Machine-learning estimates, not calculations

According to estimated HSE06, substitutional Sc on the Hf sublattice beside substitutional Cu on the Hf sublattice in polar orthorhombic HfO2 has a defect-pair binding energy for Cu_Hf(+1) + Sc_Hf(+1) → Cu_Hf–Sc_Hf(+2) of 0.84 eV.